Properties predicted by machine learning for possibly hypothetical materials (not first-principles results):

Calculations on In0.0625Al0.9375As0.875Sb0.125/Al0.5Ga0.5As on Ge(110) with ML-HSE06+SOC (remark: this method failed a lab check) yield a VBO (In0.0625Al0.9375As0.875Sb0.125 relative to Al0.5Ga0.5As) of 0.1 eV. Calculations on amorphous As17Sb15S68 (at.%) with ML-r2SCAN+D3 (remark: a learned potential made the glass) yield a predicted gap without tail states of 1.8 eV. Calculations on the 1L-Sb2Te3/Sb (01-12) interface with ML-r2SCAN+rVV10 yield an unrelaxed separation energy per unit area of 0.4 J/m2. Calculations on Ca6 Cu3 Ge5 (Cm) with ML-r2SCAN yield a ΔHf of -0.6 eV atom⁻¹. Calculations on amorphous (SiO2)0.688(MgO)0.271(B2O3)0.042 with ML-r2SCAN+rVV10 (remark: a learned potential made the glass) yield an energy of formation from the elements of -2.9 eV atom⁻¹. Calculations on the interface of β-(AlxGa1−x)2O3 (x = 0.375) with β-(AlxGa1−x)2O3 (x = 0.75) (substrate: β-Ga2O3(001)) with an ML model of a dielectric-dependent hybrid+SOC (remark: this method failed a lab check) yield a VBO (β-Al0.75Ga1.25O3 relative to β-Al1.5Ga0.5O3) of 0.2 eV. Calculations on Ni2 Ti2 Zn3 (R-3m) with ML-r2SCAN yield a predicted band gap of 0.0 eV. Calculations on La12Ge3Sb3TeSe4S (I4mm) with ML-r2SCAN+rVV10 yield a predicted band gap of 0.0 eV. Calculations on As1 In31 N32 (Pm-3m) with ML-r2SCAN yield a K0 of 183 GPa. With ML-HSE06, we obtain for the N7 Ni2 O6 Rb1 (1 0 0) surface (P-1) (from the bulk band edges) an E_vac − E_VBM of 6.7 eV. Calculations on O on P's site in Sr3Al2P4 (C2/c) with ML-HSE06 (remark: further charges may be stable) yield a charge-state transition level (+1/0) referenced to the VBM of 1.8 eV. With ML-r2SCAN, we obtain for the F8 La2 Sn1 (0 2 1) surface (C2/m) an E_vac − E_VBM of 6.7 eV. With ML-PBEsol, we obtain for Ti3PdO (Cmcm) a predicted band gap of 0.0 eV. Calculations on amorphous Ge75Sb21Te4 (at.%) with ML-r2SCAN with HSE06's shift (remark: a learned potential made the glass; this method failed a lab check) yield a predicted Eg (Tauc) of 0.3 eV. With ML-r2SCAN, we obtain for Au2 Hf4 Pt1 (R-3m) a predicted band gap of 0.0 eV. With ML-r2SCAN, we obtain for Cd3 Mg1 S4 (Pmn2_1) (temperature: 300) a lattice contribution to the thermal conductivity at room temperature (directional average, single isotope per element, r2SCAN + BTE) of 7 W m⁻¹ K⁻¹. Calculations on amorphous Hf6Sb23Te37Se34 (at.%) with ML-r2SCAN+rVV10 (remark: a learned potential made the glass) yield an elastic modulus (E) of 21 GPa. Calculations on amorphous Ge3S84Se13 with ML-r2SCAN+rVV10 (remark: a learned potential made the glass) yield an elastic modulus (E) of 11 GPa. With an ML model of a dielectric-dependent hybrid+SOC, we obtain for the interface of KTaO3 with NaSbO3 (substrate: LaAl0.75Sc0.25O3(001)) (remark: this method failed a lab check) a CBO (NaSbO3 relative to KTaO3) of -0.8 eV. With an ML model of the study of a defect (r2SCAN, against HSE06's band edges, with one trapped carrier's self-interaction removed), we obtain for Ni in an interstitial position (Ni_i) in Ba1 Hf1 O6 W1 (Pnnm) (remark: further charges may be stable) a defect formation energy (DFE) with EF at the center of the band gap, under defect-favoring growth conditions of -0.3 eV. With ML-r2SCAN, we obtain for BiTl on an a-HfSiO4 substrate (remark: a learned potential made the glass; this method failed a lab check) an effective metal work function of 4.2 eV. Calculations on Ge1 Mo1 S4 (P6_3) with ML-r2SCAN yield a K0 of 26 GPa. With ML-r2SCAN+rVV10, we obtain for Mg1 Na2 S4 Sn1 (I-4) a K0 of 32 GPa. With ML-r2SCAN+rVV10 with HSE06 band edges, we obtain for a cubic Laves phase YPt2 (110)/tetragonal BaTiO3 (100) Schottky contact (remark: this method failed a lab check) a φBn of 0.1 eV.